Estimates for ideal, clean interfaces

At the surrogate r2SCAN+rVV10 level, P21/m Nb2Se3(10-1) on P213 RuGe(100) (remark: this method failed a lab check: work of separation) shows a work of separation of 1.2 J/m². At the surrogate r2SCAN+rVV10 level, orthorhombic ZrSi2(001) grown on tetragonal RbAgO(110) (remark: this method failed a lab check: work of separation) shows a work of separation of 1.04 J/m². At the surrogate r2SCAN+rVV10 level, tetragonal YSi2(103) grown on cubic LuPd(100) shows a work of separation of 2.73 J/m². According to surrogate r2SCAN+rVV10, the interface between Pt(111) and VC(001) (remark: this method has passed no lab check, and failed one on pairs that react) has a work of separation of 3.09 J/m². At the surrogate r2SCAN+rVV10 level, hexagonal Ru(0001) grown on orthorhombic BaZnF4(110) (remark: this method failed a lab check: work of separation) shows a work of separation of 0.71 J/m². At the surrogate r2SCAN+rVV10 level, I-42d CuGaS2(101) on F-43m CdS(110) shows a work of separation of 0.77 J/m². At the surrogate r2SCAN+rVV10 level, hexagonal ScAl3C3(0001) grown on GaSe(0001) [P-6m2] shows a work of separation of 0.88 J/m². According to surrogate r2SCAN+rVV10, tetragonal NbPd3(001) grown on tetragonal TiH2(101) has a work of separation of 3.19 J/m². At the surrogate r2SCAN+rVV10 level, cubic Cs2TeBr6(111) grown on trigonal Pd3P2S8(0001) shows a work of separation of 0.09 J/m². According to surrogate r2SCAN+rVV10, hexagonal Ti3Al(10-10) grown on orthorhombic InBr(010) (remark: this method failed a lab check: work of separation) has a work of separation of 1.93 J/m². According to surrogate r2SCAN+rVV10, orthorhombic RuB2(100) grown on hexagonal LaGa2(10-11) has a work of separation of 2.47 J/m². At the surrogate r2SCAN+rVV10 level, Fm-3m Ca(100) on Ibam SiS2(110) (remark: this method failed a lab check: work of separation) shows a work of separation of 0.44 J/m². According to surrogate r2SCAN+rVV10, Fm-3m ThN(100) on I4/mcm W5Si3(110) has a work of separation of 2.47 J/m². According to surrogate r2SCAN+rVV10, monoclinic GdTaO4(001) grown on orthorhombic BaAu2P4(001) has a work of separation of 0.84 J/m². According to surrogate r2SCAN+rVV10, hexagonal Cd(0001) grown on orthorhombic Ba2In2O5(100) (remark: this method failed a lab check: work of separation) has a work of separation of 1.78 J/m². At the surrogate r2SCAN+rVV10 level, Cmcm ScGe(111) on Fm-3m LaMg3(111) shows a work of separation of 1.68 J/m². At the surrogate r2SCAN+rVV10 level, hexagonal Ru(0001) grown on orthorhombic CaSO4(100) (remark: this method failed a lab check: work of separation) shows a work of separation of 0.59 J/m². According to surrogate r2SCAN+rVV10, the interface between Pb(001) and NbN(110) (remark: this method has passed no lab check, and failed one on pairs that react) has a work of separation of 1.59 J/m². According to surrogate r2SCAN+rVV10, rhombohedral PdCoO2(01-12) grown on tetragonal InGaP2(100) [zincblende (110)] (remark: this method failed a lab check: work of separation) has a work of separation of 1.16 J/m². At the surrogate r2SCAN+rVV10 level, I-42d CaGeN2(001) on Amm2 KNbO3(100) shows a work of separation of 1.09 J/m². According to surrogate r2SCAN+rVV10, cubic Au(100) grown on cubic LaSe(100) has a work of separation of 1.98 J/m². According to surrogate r2SCAN+rVV10, cubic Ag(111) grown on cubic Li2O(111) (remark: this method failed a lab check: work of separation) has a work of separation of 0.58 J/m². According to surrogate r2SCAN+rVV10, the interface between Tl(0001) and Bi2O3(010) (remark: this method failed a lab check: a work of adhesion's change between two substrates) has a work of separation of 0.48 J/m². According to surrogate r2SCAN+rVV10, the interface between Ba(110) and Mo2C(111) (remark: this method has passed no lab check, and failed one on pairs that react) has a work of separation of 1.93 J/m².